Output of a DFT surrogate for real and hypothetical materials (not simulated directly)

Calculations on ScAg2Au [Pmmn] with ML-r2SCAN yield a ρλ of 15.0 ×10⁻¹⁶ Ω m². With ML-HSE06, we obtain for monoclinic Tl2NaKI4 [P2/m] a predicted minimum direct energy gap of 3.56 eV.